According to ML-r2SCAN with HSE06 band edges, a vanadium-for-tantalum substitution in O6RhSr2Ta (I4/m) (remark: further charges may be stable) has a donor level (+/0) below Ec of 2.42 eV. At the ML-HSE level, a praseodymium-for-barium substitution in BaP10Si7 (Pc) (remark: further charges may be stable; 4f levels left out) shows a donor level (+/0) below Ec of 0.03 eV. According to ML-r2SCAN with HSE06 band edges, a silicon-for-phosphorus substitution in InP (P6_3mc) (remark: further charges may be stable) has a donor level (+/0) below Ec of 1.49 eV. At the ML-HSE level, Zr on Y's site in Y2Sc6Al2Se15 (R3m) (remark: further charges may be stable) shows a donor level (+/0) below Ec of 0.19 eV.